amorphous SiO2/HfO2 with a mixed-oxide dipole layer (75% Ac, 25% Ra) / ML-DFT (r2SCAN) (remark: a learned potential made the glass; this method failed a lab check; the HfO2 is largely crystalline) / change in threshold voltage -0.74 V
amorphous SiO2/HfO2 with an oxide layer of 75% Tb and 25% B / ML-DFT (r2SCAN) (remark: a learned potential made the glass; this method failed a lab check; the HfO2 is largely crystalline) / change in threshold voltage -0.33 V
amorphous SiO2/HfO2 with a mixed-oxide dipole layer (75% Ga, 25% In) / ML-DFT (r2SCAN) (remark: a learned potential made the glass; this method failed a lab check; the HfO2 is largely crystalline) / change in threshold voltage 0.05 V
amorphous SiO2/HfO2 with an oxide layer of 75% P and 25% W / ML-DFT (r2SCAN) (remark: a learned potential made the glass; this method failed a lab check; the HfO2 is largely crystalline) / change in threshold voltage -0.46 V
amorphous SiO2/HfO2 with an oxide layer of 75% Ti and 25% Y / ML-DFT (r2SCAN) (remark: a learned potential made the glass; this method failed a lab check; the HfO2 is largely crystalline) / change in threshold voltage -0.12 V
amorphous SiO2/HfO2 with a mixed-oxide dipole layer (75% Ce, 25% Rb) / ML-DFT (r2SCAN) (remark: a learned potential made the glass; this method failed a lab check; the HfO2 is largely crystalline) / change in threshold voltage -0.74 V
amorphous SiO2/HfO2 with an oxide layer of 75% Th and 25% B / ML-DFT (r2SCAN) (remark: a learned potential made the glass; this method failed a lab check; the HfO2 is largely crystalline) / change in threshold voltage -0.38 V
amorphous SiO2/HfO2 with an oxide layer of 75% W and 25% Ti / ML-DFT (r2SCAN) (remark: a learned potential made the glass; this method failed a lab check; the HfO2 is largely crystalline) / change in threshold voltage -0.19 V
amorphous SiO2/HfO2 with a mixed-oxide dipole layer (50% Ac, 50% Ge) / ML-DFT (r2SCAN) (remark: a learned potential made the glass; this method failed a lab check; the HfO2 is largely crystalline) / change in threshold voltage -0.41 V
amorphous SiO2/HfO2 with a mixed-oxide dipole layer (50% Ce, 50% Gd) / ML-DFT (r2SCAN) (remark: a learned potential made the glass; this method failed a lab check; the HfO2 is largely crystalline) / change in threshold voltage -0.47 V
amorphous SiO2/HfO2 with an oxide layer of Tl / ML-DFT (r2SCAN) (remark: a learned potential made the glass; this method failed a lab check; the HfO2 is largely crystalline) / change in threshold voltage -1.16 V
amorphous SiO2/HfO2 with a mixed-oxide dipole layer (75% Tm, 25% Pa) / ML-DFT (r2SCAN) (remark: a learned potential made the glass; this method failed a lab check; the HfO2 is largely crystalline) / change in threshold voltage -0.14 V
amorphous SiO2/HfO2 with a mixed-oxide dipole layer (75% Ac, 25% Ga) / ML-DFT (r2SCAN) (remark: a learned potential made the glass; this method failed a lab check; the HfO2 is largely crystalline) / change in threshold voltage -0.50 V
amorphous SiO2/HfO2 with a mixed-oxide dipole layer (75% Gd, 25% Lu) / ML-DFT (r2SCAN) (remark: a learned potential made the glass; this method failed a lab check; the HfO2 is largely crystalline) / change in threshold voltage -0.39 V
amorphous SiO2/HfO2 with a mixed-oxide dipole layer (50% Ca, 50% Th) / ML-DFT (r2SCAN) (remark: a learned potential made the glass; this method failed a lab check; the HfO2 is largely crystalline) / change in threshold voltage -0.64 V
amorphous SiO2/HfO2 with a mixed-oxide dipole layer (75% Y, 25% B) / ML-DFT (r2SCAN) (remark: a learned potential made the glass; this method failed a lab check; the HfO2 is largely crystalline) / change in threshold voltage -0.31 V
amorphous SiO2/HfO2 with an oxide layer of 75% Po and 25% Be / ML-DFT (r2SCAN) (remark: a learned potential made the glass; this method failed a lab check; the HfO2 is largely crystalline) / change in threshold voltage -0.78 V
amorphous SiO2/HfO2 with a mixed-oxide dipole layer (75% Ti, 25% Li) / ML-DFT (r2SCAN) (remark: a learned potential made the glass; this method failed a lab check; the HfO2 is largely crystalline) / change in threshold voltage -0.41 V
amorphous SiO2/HfO2 with a mixed-oxide dipole layer (75% Gd, 25% Te) / ML-DFT (r2SCAN) (remark: a learned potential made the glass; this method failed a lab check; the HfO2 is largely crystalline) / change in threshold voltage -0.47 V
amorphous SiO2/HfO2 with a mixed-oxide dipole layer (50% Li, 50% Sc) / ML-DFT (r2SCAN) (remark: a learned potential made the glass; this method failed a lab check; the HfO2 is largely crystalline) / change in threshold voltage -0.59 V
amorphous SiO2/HfO2 with an oxide layer of Po, at 10.9×10¹⁴ cations/cm² / ML-DFT (r2SCAN) (remark: a learned potential made the glass; this method failed a lab check; the HfO2 is largely crystalline) / change in threshold voltage -0.84 V
amorphous SiO2/HfO2 with a mixed-oxide dipole layer (75% Gd, 25% Ga) / ML-DFT (r2SCAN) (remark: a learned potential made the glass; this method failed a lab check; the HfO2 is largely crystalline) / change in threshold voltage -0.35 V
amorphous SiO2/HfO2 with an oxide layer of 75% Ga and 25% Sm / ML-DFT (r2SCAN) (remark: a learned potential made the glass; this method failed a lab check; the HfO2 is largely crystalline) / change in threshold voltage -0.08 V
amorphous SiO2/HfO2 with a mixed-oxide dipole layer (50% Ba, 50% Sr) / ML-DFT (r2SCAN) (remark: a learned potential made the glass; this method failed a lab check; the HfO2 is largely crystalline) / change in threshold voltage -1.29 V
amorphous SiO2/HfO2 with a mixed-oxide dipole layer (75% Y, 25% Pr) / ML-DFT (r2SCAN) (remark: a learned potential made the glass; this method failed a lab check; the HfO2 is largely crystalline) / change in threshold voltage -0.46 V
amorphous SiO2/HfO2 with a mixed-oxide dipole layer (75% In, 25% Ba) / ML-DFT (r2SCAN) (remark: a learned potential made the glass; this method failed a lab check; the HfO2 is largely crystalline) / change in threshold voltage -0.60 V
amorphous SiO2/HfO2 with an oxide layer of Ac / ML-DFT (r2SCAN) (remark: a learned potential made the glass; this method failed a lab check; the HfO2 is largely crystalline) / change in threshold voltage -0.60 V
amorphous SiO2/HfO2 with a mixed-oxide dipole layer (50% Ce, 50% Ta) / ML-DFT (r2SCAN) (remark: a learned potential made the glass; this method failed a lab check; the HfO2 is largely crystalline) / change in threshold voltage -0.44 V
amorphous SiO2/HfO2 with a mixed-oxide dipole layer (50% Al, 50% Sn) / ML-DFT (r2SCAN) (remark: a learned potential made the glass; this method failed a lab check; the HfO2 is largely crystalline) / change in threshold voltage 0.05 V
amorphous SiO2/HfO2 with a mixed-oxide dipole layer (75% Eu, 25% Ba) / ML-DFT (r2SCAN) (remark: a learned potential made the glass; this method failed a lab check; the HfO2 is largely crystalline) / change in threshold voltage -0.71 V
amorphous SiO2/HfO2 with an oxide layer of 75% Rb and 25% Be / ML-DFT (r2SCAN) (remark: a learned potential made the glass; this method failed a lab check; the HfO2 is largely crystalline) / change in threshold voltage -1.80 V
amorphous SiO2/HfO2 with an oxide layer of 50% Nb and 50% Y / ML-DFT (r2SCAN) (remark: a learned potential made the glass; this method failed a lab check; the HfO2 is largely crystalline) / change in threshold voltage -0.20 V